Gd₂Zr₃Bi₂S₁₂ (space group P2/c); ML-r2SCAN; ε_inf: 8.6